Machine-learning estimates, not calculations

| crystal | functional | remark | work of separation [J m⁻²] |
|---|---|---|---|
| Mo(111) (Im-3m)/AlSb(111)B (F-43m) junction | ML-predicted r2SCAN+rVV10 | this method failed a lab check: work of separation | 3.35 |
| Hf3AlN(001) (Cmcm)/C(111) (Fd-3m) junction | ML-predicted r2SCAN+rVV10 | this method failed a lab check: work of separation | 5.46 |
| Ti2AlC(0001) (P63/mmc)/YH2(111) (Fm-3m) junction | ML-predicted r2SCAN+rVV10 | - | 2.27 |
| Ti3O(10-11) (P-31c)/Fe2B(001) (I4/mcm) junction | ML-predicted r2SCAN+rVV10 | - | 4.58 |
| RuAl(111) (Pm-3m)/ScPt3(111) (Pm-3m) junction | ML-predicted r2SCAN+rVV10 | - | 3.97 |
| Pnma GdGaO3(100) on R-3m CaCN2(01-12) | ML-predicted r2SCAN+rVV10 | - | 1.5 |
| Tm(0001) (P63/mmc)/Ag3Sn(100) (Pmmn) junction | ML-predicted r2SCAN+rVV10 | - | 2.71 |
| PdCu3(100) (Pm-3m)/NiAl(110) (Pm-3m) junction | ML-predicted r2SCAN+rVV10 | - | 3.38 |